Estimated by a model fitted to DFT

ML-predicted hybrid DFT (HSE06) predicts that the Nb(Ga)–Ta(Ga) complex in GaN (remark: shallow levels aren't counted) has a donor level (+1/0) above E_v of 2.91 eV.

estimated hybrid DFT (HSE06) gives the Co(i)–Cr(i) complex in 4H-SiC (remark: shallow levels aren't counted) a donor level (+1/0) above E_v of 2.35 eV.